Surrogate-model predictions for known or invented materials (not simulated directly):

When Au8Zn2Sn in Pbcm is calculated with ML-r2SCAN, the solar absorptance α$_{s}$ (opaque) is 22 %. We ran ML-r²SCAN+U+rVV10 shifted to the HSE06 gap on RbTl$_{2}$MoI$_{8}$ in No. 10 and found that its threshold energy for direct absorption of 1 per micrometer is 0.6 eV. We ran ML-LDA on FeZn$_{4}$B in No. 160 and found that its magnitude of the spin polarisation P at the Fermi energy is 2 %. When YGdV$_{2}$O$_{8}$ in No. 119 is calculated with ML-r2SCAN, the second-order elastic constant C$_{66}$ is 19 GPa.